Estimates, from a fitted model

# ML-estimated electrical resistivity [μΩ cm]
TiMn4Ni3N2 121
Nd₂.₃₅Ca₂.₆₅Ge₄ 101
Cu₁₇Gd₂ 14.4
Rh₄Ca₃C₁₃ (No. 223) 96
Ni₂Al₂PrC 43.9
FeAl₃Ce₂ 125
YB2C3 31.4
Hf0.8Zr0.2CaTe 99